Ge28Se64S8 glass (at.%) | ML-r2SCAN (remark: a learned potential made the glass) | static dielectric constant ε0 7.42
orthorhombic KSH [Pbcn] | ML-r2SCAN (remark: without LO-TO splitting) | highest Γ-point phonon frequency 2766 cm⁻¹
Co4Pd3As4 [P-43m] | ML-r2SCAN | G-modulus 44.3 GPa
LaInO3/SrZrO3 interface, (001) orientation, at the in-plane lattice constant of BaHf0.25Sn0.75O3 | an ML model of a dielectric-dependent hybrid+SOC (remark: this method failed a lab check) | conduction band offset Ec(second layer) − Ec(first layer) 0.47 eV
Sc3Ag2In3 [P-62m] | ML-r2SCAN | estimated energy gap 0.00 eV
tetragonal CrNi31(100) surface [I4/mmm] | ML-PBEsol | surface energy 2.71 J m⁻²
I41md TaAs(101) on P-4m2 HgCdTe2(001) [zincblende (100)] | ML-r2SCAN+rVV10 with HSE06 band edges (remark: this method failed a lab check) | Schottky barrier height for electrons -0.24 eV
orthorhombic ordered Ba0.25Ca0.75B2C2(012) surface [Pmm2] | ML-r2SCAN | ionization potential (IP) 3.29 eV
alpha-Ga, dilute-limit Mg incorporation | ML-r2SCAN+rVV10 | enthalpy of dissolution of the solute from its elemental form 0.15 eV
YMo2Ge3 [P-3] | ML-r2SCAN | formation energy per atom -0.36 eV per atom
monoclinic ordered Sc0.125Ga0.875N [Cm] | ML-r2SCAN (remark: without LO-TO splitting) | highest Γ-point phonon frequency 701 cm⁻¹
Re(0001)/matlockite-type LaOBr(001) stack | ML-r2SCAN+rVV10 with HSE06 band edges | Schottky barrier height for electrons 1.42 eV
YN2 [I4/m] | ML-r2SCAN, quasi-harmonic to first order | αV/3 at room temperature (r2SCAN) 11.0 ppm/°C
monoclinic Sr2YCoO5 [P2_1] | ML-r2SCAN+U | effective mass of holes 12.5 m₀
K2PtCl6(111) [Fm-3m] with a HgCdO2(100) [C2/m] overlayer | ML-r2SCAN+rVV10 (remark: this method failed a lab check) | interface separation energy 0.35 J m⁻²
Na6AsS5I [Cc] | ML-HSE06 | ion-clamped dielectric constant 3.47